Surrogate-model predictions for known or invented materials (not first-principles results):

[ML-r2SCAN+rVV10] orthorhombic BeCd₃Hg₃Te₇ [Cmc2₁, #36]: electron effective mass m* = 0.079 mₑ
[ML-r2SCAN+rVV10] C7H16B9N [Cc]: electron effective mass m* = 9.2 mₑ
[ML-HSE06 with spin-orbit coupling where it matters, over all directions] rhombohedral AlAsBeTe [R3m, #160]: electron effective mass m* = 0.35 mₑ
[ML-r2SCAN+U+rVV10] trigonal lead(IV) bromide [P3̄1c, #163]: electron effective mass m* = 0.58 mₑ
[ML-r2SCAN] Ba2CaSc2PbO8 [P-1]: electron effective mass m* = 0.72 mₑ
[ML-r2SCAN+rVV10] triclinic C₁₃H₈Br₃OsO [P1̄, #2]: electron effective mass m* = 7.9 mₑ
[ML-r2SCAN] monoclinic Br₁₃GeLu₃Rb₂ [P2₁, #4]: electron effective mass m* = 3.4 mₑ
[ML-r2SCAN+rVV10] trigonal Cl₈CsLiPtS [P312, #149]: electron effective mass m* = 5.6 mₑ
[ML-HSE06 with spin–orbit coupling] Ag2MnSnSe3S [Cm]: electron effective mass m* = 0.160 mₑ
[ML-r2SCAN+rVV10] triclinic C₈H₈N₂Se₂ [P1̄, #2]: electron effective mass m* = 2.8 mₑ
[ML-r2SCAN+rVV10] orthorhombic FNb₂NdO₆ [Imma, #74]: electron effective mass m* = 0.83 mₑ
[ML-r2SCAN] CaAg2HfF8 [Pmmm]: electron effective mass m* = 0.60 mₑ